# Learned estimates of DFT results for materials that may not exist (not calculations)

crystal, theory, remark, formation energy [eV/atom]
amorphous 87.8SiO2·5.8Sc2O3·6.3TiO2, ML-r2SCAN, a learned potential made the glass, -3.00
amorphous Ge39Al39Ti12La10 oxide, ML-r2SCAN, a learned potential made the glass, -2.77
a-Ge32Sb7Se61, ML-r2SCAN+D3, a learned potential made the glass, -0.18
a-Ga21Ge11S68, ML-r2SCAN+D3, a learned potential made the glass, -0.36
amorphous 50TiO2-27SiO2-23SrO (mol%), ML-r2SCAN, a learned potential made the glass, -3.11
amorphous Si35La30Mg22Al13 oxide, ML-r2SCAN, a learned potential made the glass, -3.24
a-Ge42Si12Se46, ML-r2SCAN+D3, a learned potential made the glass, -0.12
a-Sr0.65Si0.35O1.157N0.129, ML-r2SCAN, a learned potential made the glass, -2.96
a-Ge12As23Te14Se51, ML-r2SCAN+D3, a learned potential made the glass, -0.05
a-Ge13Si14Se73, ML-r2SCAN+D3, a learned potential made the glass, -0.23
a-Sb31Se45S24, ML-r2SCAN+D3, a learned potential made the glass, -0.12
amorphous 32.3Al2O3-49.6SiO2-18Ta2O5 (mol%), ML-r2SCAN, a learned potential made the glass, -2.99
a-Si50As36Se14, ML-r2SCAN+D3, a learned potential made the glass, -0.18
a-Ga9Ge18Se55S18, ML-r2SCAN+D3, a learned potential made the glass, -0.22
a-Ge19Si9Te72, ML-r2SCAN+D3, a learned potential made the glass, 0.06
amorphous Ti78Y16Ta6 oxide, ML-r2SCAN, a learned potential made the glass, -2.84
amorphous 40.8Al2O3-26.8MgO-23.9SiO2-8.5TiO2 (mol%), ML-r2SCAN, a learned potential made the glass, -3.05
amorphous 91.9SiO2·8.1Sc2O3, ML-r2SCAN, a learned potential made the glass, -3.00
amorphous 28.2In2O3-45.1SiO2-12.7Y2O3-14.1TiO2 (mol%), ML-r2SCAN, a learned potential made the glass, -2.80
a-As60Se10S30, ML-r2SCAN+D3, a learned potential made the glass, 0.02
a-Ge0.47Y0.35La0.18O1.198N0.358, ML-r2SCAN, a learned potential made the glass, -2.55
a-Al11Ge21Te68, ML-r2SCAN+D3, a learned potential made the glass, -0.04
amorphous Ge19Si14S67, ML-r2SCAN+D3, a learned potential made the glass, -0.41
a-Ga17Ge11Si33S39, ML-r2SCAN+D3, a learned potential made the glass, -0.33
a-Ga13Ge7Si42Se38, ML-r2SCAN+D3, a learned potential made the glass, -0.26
amorphous Si57Mg31Ta12 oxide, ML-r2SCAN, a learned potential made the glass, -2.92
amorphous 60La2O3-40SiO2 (mol%), ML-r2SCAN, a learned potential made the glass, -3.47
a-Y0.36Zn0.35Si0.29O0.862N0.406, ML-r2SCAN, a learned potential made the glass, -2.36
amorphous 94.7SiO2·5.3Sc2O3, ML-r2SCAN, a learned potential made the glass, -2.97
amorphous Si65Al20Sr15 oxynitride with 34% N, ML-r2SCAN, a learned potential made the glass, -2.34
a-Al0.62Si0.33La0.05O1.071N0.396, ML-r2SCAN, a learned potential made the glass, -2.53
a-Ta0.54Si0.31Ti0.15O1.231N0.693, ML-r2SCAN, a learned potential made the glass, -2.18